| crystal | theory | remark | work of separation [J/m²] |
|---|---|---|---|
| PaIr3(100)/NdGa2(0001) junction | ML-r²SCAN+rVV10 | this method failed a lab check | 4.8 |
| Ni3Se2(10-11)/cubic HfO2(111) junction | ML-r²SCAN+rVV10 | this method failed a lab check | 0.6 |